monoclinic Sc$_3$TlAg$_2$Sn$_6$Te$_{12}$ in P2/m; ML-r2SCAN+rVV10; distance to the next conduction band: 0.0 eV
triclinic Na$_2$Mg$_5$Ta$_2$Nb$_2$O$_{16}$ in P-1; ML-DFT-r2SCAN; distance to the next conduction band: 0.1 eV
C6H8SrO10Se2 in P-1; ML-r2SCAN+rVV10; distance to the next conduction band: 0.1 eV
monoclinic Si$_{12}$H$_{19}$N$_3$O$_3$ in P2$_1$; ML-r2SCAN+rVV10; distance to the next conduction band: 0.0 eV
orthorhombic SeIn$_7$F$_5$N$_4$Zr in Pnma; ML-r2SCAN+rVV10; distance to the next conduction band: 0.3 eV
orthorhombic Mg$_2$PtO$_4$ in Cmmm; ML-DFT-r2SCAN; distance to the next conduction band: 0.9 eV
monoclinic Pt(HfO$_3$)$_2$ in P2$_1$/c; ML-DFT-r2SCAN; distance to the next conduction band: 0.0 eV
hexagonal Cs$_6$HgSe$_4$ in P6$_3$mc; ML-r2SCAN+rVV10; distance to the next conduction band: 0.7 eV
tetragonal C$_4$H$_{12}$AsN in P4/nmm; ML-r2SCAN+rVV10; distance to the next conduction band: 0.0 eV
BiInO3 in Pcca; ML-DFT-r2SCAN; distance to the next conduction band: 1.4 eV
monoclinic C$_9$H$_{13}$NO$_4$ in Cc; ML-r2SCAN+rVV10; distance to the next conduction band: 0.0 eV
RbH2PO4 in P21/m; ML-DFT-r2SCAN; distance to the next conduction band: 1.8 eV
orthorhombic K$_2$ZnBr$_4$ in Pnma; ML-r2SCAN+rVV10; distance to the next conduction band: 0.7 eV
triclinic Ca$_2$Cd$_2$As$_2$O in P-1; ML-r2SCAN+rVV10; distance to the next conduction band: 0.5 eV
monoclinic CoSF in P2/m; ML-DFT-r2SCAN; distance to the next conduction band: 0.5 eV
C18H26CuN4O8S2 in P-1; ML-DFT-r2SCAN; distance to the next conduction band: 1.3 eV